Output of a DFT surrogate

According to ML-HSE06, an Al antisite on the B site in Ag2AlO(BO3) [P-3] (remark: further charges may be stable) has an acceptor ionization energy (0/-) of 2.8 eV. At the ML-HSE06 level, an Al-for-Sn substitution in cadmium tin phosphide (CdSnP2) [I-42d] (remark: further charges may be stable) shows an acceptor ionization energy (0/-) of 0.0 eV.